formula, symmetry, system, functional, result
(100)-oriented monoclinic TlSnBr5 surface, "C2/m, No. 12", -, ML-DFT-r2SCAN, E_vac − E_VBM 7.08 eV
β-W, -, dilute Au impurity, ML-DFT-r2SCAN, solution energy relative to the elemental solute 1.41 eV